IrSF in #160 / ML-r²SCAN+rVV10 / lattice vibrational free energy at 298 K 11 meV atom⁻¹
Rb2CoS2 in #72 / ML-r²SCAN+rVV10 / lattice vibrational free energy at 298 K -40 meV atom⁻¹
NdSBr in #14 / ML-r²SCAN+rVV10 / lattice vibrational free energy at 298 K -36 meV atom⁻¹
Ca6As3N in R-3 / ML-r²SCAN+rVV10 / lattice vibrational free energy at 298 K -17 meV atom⁻¹
RbSmSe2 in #4 / ML-r²SCAN+rVV10 / lattice vibrational free energy at 298 K -55 meV atom⁻¹
RbTl13GeO22 in P-4 / ML-r²SCAN / lattice vibrational free energy at 298 K 7 meV atom⁻¹
NiGaBi2 in P-3m1 / ML-r²SCAN / lattice vibrational free energy at 298 K -59 meV atom⁻¹
Sc3I2S2 in #12 / ML-r²SCAN / lattice vibrational free energy at 298 K -20 meV atom⁻¹